Machine-learning estimates, not calculations

With ML-HSE06, we obtain for the Re_In–V_In complex [-2] in In2O3 (bixbyite) a diffusion barrier of 3.1 eV.
With ML-predicted HSE06, we obtain for a complex of Nb at a Hf site and Nb in place of one Hf atom in monoclinic HfO2 a binding energy (attraction positive) for Nb_Hf(-1) + Nb_Hf(-1) → Nb_Hf–Nb_Hf(-2) of -0.09 eV.
With ML-predicted HSE06, we obtain for Cl substituting for O adjacent to substitutional Na on the Al site in α-Al2O3 (remark: shallow levels aren't counted) a +1/0 level below the conduction band minimum of 6.97 eV.
With ML-predicted r2SCAN, we obtain for interstitially diffusing N in charge state 0 in Si [Fd-3m] (diamond-cubic) a migration energy of 1.06 eV.
With estimated HSE06, we obtain for the Cl_Se-Ge_Zn complex in sphalerite ZnSe (remark: shallow levels aren't counted) a transition level below conduction band (+3/+1) of 1.81 eV.
Calculations on P on Si's site next to interstitial H in α-quartz SiO2 with surrogate HSE06 yield a binding energy, neutral complex from neutral partners of 4.17 eV.
With ML-predicted HSE06, we obtain for gallium substituting for carbon paired with interstitial cobalt in C [Fd-3m] a neutral complex dissociation energy of 4.58 eV.
With estimated HSE06, we obtain for a nearest-neighbor pair of an extra, interstitial Co atom and Fe at an Al site in wurtzite AlN a pair binding energy (Fe_Al(-1) + Co_i(-1) → Fe_Al–Co_i(-2)) of 0.6 eV.
Calculations on the nearest-neighbour pair of O at an interstitial site and a vacant As site in cubic BAs with ML-estimated HSE06 (remark: shallow levels aren't counted) yield a ε(0/-1) referenced to the valence band edge of 1.21 eV.
Calculations on a vacancy left by a missing O atom and one Ag atom in place of a host Zn atom on neighbouring sites in wurtzite ZnO [P63mc] with ML-predicted HSE06 (remark: shallow levels aren't counted) yield a location of ε(+1/-1) above the valence band edge of 2.01 eV.
Calculations on the O_As-Si_In complex in CuAu-I ordered InGaAs2 [P-4m2] (an ordered alloy) with estimated HSE06 yield a E_B (neutral) of 0.33 eV.
Calculations on the Al_Sc-Cu_i complex in cubic Sc2O3 [Ia-3] with estimated HSE06 (remark: shallow levels aren't counted) yield a +3/+2 level relative to the VBM of 0.4 eV.
Calculations on substitutional Au on the C site immediately neighbouring substitutional Ge on the Si site in 3C-SiC with ML-predicted HSE06 (remark: shallow levels aren't counted) yield a ε(+1/0) above the valence band maximum of 0.85 eV.
Calculations on the nearest-neighbour pair of Hf substituting for Ga and Al at a site normally held by Ga in wurtzite GaN [P63mc] with ML-estimated HSE06 yield a binding energy (positive if they attract) (Al_Ga(0) + Hf_Ga(+1) → Al_Ga–Hf_Ga(+1)) of 0.02 eV.
Calculations on the Be_In-Fe_In complex in crystalline InGaZnO4, with Ga and Zn ordered in rows with estimated HSE06 (remark: shallow levels aren't counted) yield a -1/-2 thermodynamic level (from VBM) of 2.96 eV.
Calculations on the P_Si-N_i pair in zircon-type HfSiO4 with ML-predicted HSE06 (remark: shallow levels aren't counted) yield a transition level above valence band (-3/-5) of 7.08 eV.